Machine-learning estimates, not calculations

ML-estimated r²SCAN+rVV10 predicts that Ge4As2Te7(0001) on a rhombohedral LaAlO3(0001) substrate has a work of separation per unit area of 0.3 J m-2.
ML-estimated r²SCAN+rVV10 predicts that SrZnF4(001) on a RbI(100) substrate has a work of separation per unit area of 0.5 J m-2.
ML-estimated r²SCAN+rVV10 gives BaGeF6(10-10) on a KI(110) substrate a work of separation per unit area of 0.4 J m-2.
ML-estimated r²SCAN+rVV10 gives Fm-3m LiF(100) on F-43m TiCoSb(110) a work of separation per unit area of 0.5 J m-2.
ML-estimated r²SCAN+rVV10 gives LiTl(111) on a SrF2(111) substrate (remark: this method failed a lab check: work of separation) a work of separation per unit area of 0.7 J m-2.
ML-estimated r²SCAN+rVV10 gives HgIn(11-20) on a TiB2(10-12) substrate a work of separation per unit area of 2.2 J m-2.
ML-estimated r²SCAN+rVV10 predicts that YbSi2(10-11) on an YbIn(100) substrate has a work of separation per unit area of 1.7 J m-2.
ML-estimated r²SCAN+rVV10 gives TiN(001) on Ga-ended Ti2GaC(0001) (211 MAX structure) (remark: this method has passed no lab check, and failed one on pairs that react) an interface separation energy of 1.4 J m-2.
ML-estimated r²SCAN+rVV10 predicts that Tm(0001) on a Ta2C(0001) substrate has a work of separation per unit area of 3.6 J m-2.
ML-estimated r²SCAN+rVV10 gives Ti3AlC(100) on a HfW2(100) substrate a work of separation per unit area of 4.2 J m-2.
ML-estimated r²SCAN+rVV10 gives TaSi2(0001) on an As2Se3(010) substrate (remark: this method failed a lab check: work of separation) a work of separation per unit area of 1 J m-2.
ML-estimated r²SCAN+rVV10 gives Cmcm NiB(111) on Fm-3m TiN(100) a work of separation per unit area of 1.9 J m-2.
ML-estimated r²SCAN+rVV10 predicts that NaTmS2(10-14) on a Sb2Se3(100) substrate has a work of separation per unit area of 0.3 J m-2.
ML-estimated r²SCAN+rVV10 predicts that ErMg(100) on a NdCd(110) substrate has a work of separation per unit area of 2 J m-2.
ML-estimated r²SCAN+rVV10 predicts that RuAl(100) on an Ag2BaGeS4(001) substrate (remark: this method failed a lab check: work of separation) has a work of separation per unit area of 2.9 J m-2.
ML-estimated r²SCAN+rVV10 gives Pt(100) on a ZnAl2Se4(001) substrate (remark: this method failed a lab check: work of separation) a work of separation per unit area of 2 J m-2.
ML-estimated r²SCAN+rVV10 predicts that PrOCl(001) on a CdTe(100) substrate has a work of separation per unit area of 0.2 J m-2.
ML-estimated r²SCAN+rVV10 predicts that Ti6O(0001) on a tetragonal ZrO2(001) substrate (remark: this method failed a lab check: work of separation) has a work of separation per unit area of 3.3 J m-2.
ML-estimated r²SCAN+rVV10 predicts that PrH2(110) on a Pd2Si(10-10) substrate has a work of separation per unit area of 2.3 J m-2.
ML-estimated r²SCAN+rVV10 gives the Bi(0001)–W2C(111) interface (remark: this method has passed no lab check, and failed one on pairs that react) an interface separation energy of 1.9 J m-2.
ML-estimated r²SCAN+rVV10 gives the CoAl(110)–LaAlO3(10−14) interface (remark: this method failed a lab check: a work of adhesion's change between two substrates) an interface separation energy of 1.4 J m-2.
ML-estimated r²SCAN+rVV10 predicts that P-6m2 MoC(10-11) on Pm-3m TmTl(110) has a work of separation per unit area of 3 J m-2.
ML-estimated r²SCAN+rVV10 predicts that Ni2In3(0001) on a MoSe2(0001) substrate (remark: this method failed a lab check: work of separation) has a work of separation per unit area of 0.5 J m-2.
ML-estimated r²SCAN+rVV10 predicts that SrCN2(01-12) on a PrAlO3(01-12) substrate has a work of separation per unit area of 1.2 J m-2.